| formula | method | remark | formation energy [eV per atom] |
|---|---|---|---|
| amorphous Co₅₇Mo₄₃ alloy | ML-r2SCAN | a learned potential made the glass | 0.3 |
| a-Si₀.₇₉B₀.₁₂Sr₀.₀₉O₀.₉₄N₀.₆ | ML-r2SCAN+rVV10 | a learned potential made the glass | -2.1 |
| a-Si₀.₇₉Sr₀.₂₁O₀.₉₃N₀.₅₇ | ML-r2SCAN+rVV10 | a learned potential made the glass | -2.3 |
| a-SiO₂-Lu₂O₃ (molar ratio 87:13) | ML-r2SCAN+rVV10 | a learned potential made the glass | -3.1 |
| amorphous Hf47Ta30Si23 oxide | ML-r2SCAN+rVV10 | a learned potential made the glass | -3.3 |
| a-Si₀.₈₂Al₀.₁₈O₀.₇₈N₀.₇₅ | ML-r2SCAN+rVV10 | a learned potential made the glass | -2.0 |
| a-Sc₀.₅₁P₀.₃₇Zr₀.₁₂O₀.₉₉N₀.₆₃ | ML-r2SCAN+rVV10 | a learned potential made the glass | -2.6 |
| a-Nb₂O₅-Ta₂O₅ (molar ratio 55:45) | ML-r2SCAN+rVV10 | a learned potential made the glass | -2.9 |
| a-TiO₂–Al₂O₃ (74.2 mol% TiO₂, 25.8 mol% Al₂O₃) | ML-r2SCAN+rVV10 | a learned potential made the glass | -3.3 |
| a-SnO₂–ZnO–Ga₂O₃–In₂O₃ (42.2 mol% SnO₂, 33.5 mol% ZnO, 14.9 mol% Ga₂O₃, 9.3 mol% In₂O₃) | ML-r2SCAN+rVV10 | a learned potential made the glass | -1.8 |
| amorphous Hf60Mg36La4 oxide | ML-r2SCAN+rVV10 | a learned potential made the glass | -3.5 |
| amorphous B54Mg46 oxide | ML-r2SCAN+rVV10 | a learned potential made the glass | -2.8 |